trigonal Al₆Ni₁₀Ag₂PtAu₅ (P3m1) was studied in ML-DFT-r2SCAN, where its plasma frequency equals 4.62 eV. tetragonal ScPd₉Bi₂ (P4/mmm) was studied in ML-DFT-r2SCAN, where its plasma frequency equals 2.77 eV. tetragonal Sr₉La₂Zn₁₂Bi (I4/mmm) was studied in ML-DFT-r2SCAN, where its plasma frequency equals 2.80 eV. Sc12Zn2Cd5Co (P-3m1) was studied in ML-DFT-r2SCAN, where its plasma frequency equals 1.90 eV. NiIr2 (Cmcm) was studied in ML-DFT-r2SCAN, where its plasma frequency equals 4.78 eV. Within ML-DFT-r2SCAN, YRh4Ga (F-43m) is found to have a plasma frequency of 4.04 eV. Within ML-DFT-r2SCAN, orthorhombic In₃Sn₆Sb₄As₂Pd₂₁ (C222₁) is found to have a plasma frequency of 3.41 eV. Within ML-DFT-r2SCAN, Be2Nb4AlIn4Cu8 (Cm) is found to have a plasma frequency of 2.56 eV. Within ML-DFT-r2SCAN, hexagonal Y₄ScFe₂₃ (P6/mmm) is found to have a plasma frequency of 3.18 eV. Within ML-DFT-r2SCAN, monoclinic Sr₃IrAl₃ (C2/m) is found to have a plasma frequency of 2.71 eV. Within ML-DFT-r2SCAN, Ba6Ca7Co4Sn7 (Cmmm) is found to have a plasma frequency of 1.17 eV. Within ML-DFT-r2SCAN, tetragonal ZrTaGe₂Ga₂ (P4mm) is found to have a plasma frequency of 3.94 eV. monoclinic Nb₆Cu₁₀GePt₄ (C2/m) was studied in ML-DFT-r2SCAN, where its plasma frequency equals 2.73 eV. Within ML-DFT-r2SCAN, triclinic Yb₂DyAlGa₂Pt₃ (P1) is found to have a plasma frequency of 2.89 eV. Within ML-DFT-r2SCAN, cubic ScCoPdAl (F4̄3m) is found to have a plasma frequency of 4.05 eV. Within ML-DFT-r2SCAN, Mg6Be2ZnCu3Ag24 (Amm2) is found to have a plasma frequency of 6.50 eV. Within ML-r²SCAN+rVV10, orthorhombic Ba₄AgSe₃ (Pmmm) is found to have a plasma frequency of 1.90 eV. rhombohedral Ta₆NbRu₂ (R3m) was studied in ML-DFT-r2SCAN, where its plasma frequency equals 4.11 eV. Within ML-DFT-r2SCAN, monoclinic Y₂AuIn (P2₁/m) is found to have a plasma frequency of 2.44 eV. tetragonal Ba₂Na₇In₈C₂N₁₂ (I4mm) was studied in ML-r²SCAN+rVV10, from the Fermi surface, where its mean plasma frequency equals 1.56 eV. Within ML-DFT-r2SCAN, hexagonal Ti₅GaSn₃ (P6₃/mcm) is found to have a plasma frequency of 2.34 eV. Within ML-DFT-r2SCAN, monoclinic Ca₃CuNb₃ (C2/m) is found to have a plasma frequency of 2.33 eV. orthorhombic ZrTi₃C₄ (Cmcm) was studied in ML-r²SCAN, from the Fermi surface, where its mean plasma frequency equals 3.22 eV. hexagonal BaNi₂In₉ (P6/mmm) was studied in ML-DFT-r2SCAN, where its plasma frequency equals 4.10 eV. Ta3Nb2Mo (P21/m) was studied in ML-DFT-r2SCAN, where its plasma frequency equals 6.08 eV. Within ML-r²SCAN, from the Fermi surface, Hf9Al5Ga6Au10 (P2/m) is found to have a mean plasma frequency of 2.47 eV. Within ML-DFT-r2SCAN, tetragonal Sc₉Ge₂Pd₄Pt₂Rh₃ (P4̄2m) is found to have a plasma frequency of 3.92 eV. monoclinic Sc₃Sb₈Si (Pm) was studied in ML-DFT-r2SCAN, where its plasma frequency equals 3.40 eV. Within ML-DFT-r2SCAN, orthorhombic CaLaNi₂Ag₄ (Amm2) is found to have a plasma frequency of 3.58 eV. Within ML-r²SCAN+U, rhombohedral Pb₂MgCrO₆ (R3) is found to have a plasma frequency of 1.16 eV. Within ML-DFT-r2SCAN, rhombohedral Co₂AgBi₂ (R3̄m) is found to have a plasma frequency of 3.80 eV. Within ML-DFT-r2SCAN, Zr3MnC (P4/nmm) is found to have a plasma frequency of 2.58 eV.